Surrogate-model predictions

Within ML-r2SCAN+rVV10, Pm-3m RuAl(111) on P6222 NbGe2(10-11) is found to have a work of separation of 4.71 J m-2. Within ML-r2SCAN+rVV10, Co₂Al₉ (001) on a Ba₂In₂O₅ (100) substrate (remark: this method failed a lab check: work of separation) is found to have a work of separation of 2.68 J m-2. Within ML-r2SCAN+rVV10, TaB (111) on a FePd (001) substrate is found to have a work of separation of 5.27 J m-2. Pnma CsPbBr3(010) on P-3m1 Pr2O2Se(01-11) was studied in ML-r2SCAN+rVV10, where its work of separation equals 0.55 J m-2. P-6m2 NbN(10-10) on R3m NiS(11-20) was studied in ML-r2SCAN+rVV10, where its work of separation equals 0.95 J m-2. Nb₂AlC (101̄0) on a LiH (100) substrate was studied in ML-r2SCAN+rVV10 (remark: this method failed a lab check: work of separation), where its work of separation equals 0.78 J m-2. TaSb₂ (201̄) on a ZrGe₂ (010) substrate was studied in ML-r2SCAN+rVV10, where its work of separation equals 1.91 J m-2. P63/mmc Ta4AlC3(0001) on F-43m BeTe(110) was studied in ML-r2SCAN+rVV10 (remark: this method failed a lab check: work of separation), where its work of separation equals 2 J m-2.